According to ML-r²SCAN, Ba3Ca6Nb13CuO42 (P2_1/m, #11) has a mean electron mass of 1.29 m_e.

At the ML-r²SCAN level, Ba3Ga2Ge4O14 (Imm2) shows a static permittivity of 9.5.

At the ML-r²SCAN level, RuAs4 (Cm) shows an estimated band gap of 0.52 eV.

At the ML-r2SCAN+rVV10 with HSE06 band edges level, the V_{Fe} defect in HgAs4Fe4S (R3m, #160) (remark: further charges may be stable) shows a transition level above valence band (0/-1) of 0.47 eV.